Machine-learning estimates, not calculations

CdTe, +1 state of mobile interstitial Au, zinc-blende / estimated r2SCAN / rate-limiting migration barrier: 0.49 eV
bixbyite In2O3, Mo interstitial in the +2 charge state / surrogate r2SCAN / kinetic barrier to long-range diffusion: 1.43 eV
C (Fd-3m), vacancy-mediated Be diffusion, diamond-cubic, on C's site, paired with a vacancy of C, charge 0 / ML-predicted r2SCAN / long-range migration barrier: 5.93 eV
Si3N4 (P63/m), Sb in interstitial configuration [+1], β-phase / ML-predicted HSE06 / kinetic barrier to long-range diffusion: 0.1 eV
YOF (R-3m), interstitial Sn diffusion, rhombohedral, charge +4 / ML-predicted HSE06 / activation energy for migration: 2.58 eV
Al2O3 (R-3c), interstitial Si diffusion, corundum, charge +2 / ML-predicted HSE06 / migration energy: 2.61 eV
wurtzite ZnO, Ge on the Zn site paired with a Zn vacancy [0] / ML-predicted r2SCAN / energy barrier for diffusion (excluding formation): 1.65 eV
SiC (P63mc), I migration by the vacancy mechanism, 4H, on C's site, paired with a vacancy of C, charge -2 / ML-estimated r2SCAN / kinetic barrier to long-range diffusion: 4.09 eV
BN, interstitial Ru, q = +1, hexagonal / surrogate r2SCAN / migration barrier: 0.42 eV
LiTaO3, Hf on interstitial sites carrying total charge +2, rhombohedral / ML-estimated HSE06 / kinetic barrier to long-range diffusion: 2.3 eV
ZnSe, Nb_Zn–V_Zn complex with charge -1, zinc-blende / ML-r2SCAN / migration barrier: 1.66 eV
Cu2O (Pn-3m), Si(i) with charge 0, cuprite / ML-estimated HSE06 / kinetic barrier to long-range diffusion: 0.83 eV
wurtzite AlN, As atom at an interstitial site with charge +1 / estimated r2SCAN / long-range migration barrier: 1.17 eV
zinc-blende ZnS, F_S + V_S complex in charge state -1 / ML-r2SCAN / migration energy: 2.47 eV
GeO2, interstitially diffusing Sb carrying total charge +5, rutile / surrogate r2SCAN / activation energy for migration: 2.12 eV
GaP (F-43m), interstitial Zr carrying total charge 0, zinc-blende / ML-predicted r2SCAN / migration barrier: 1.56 eV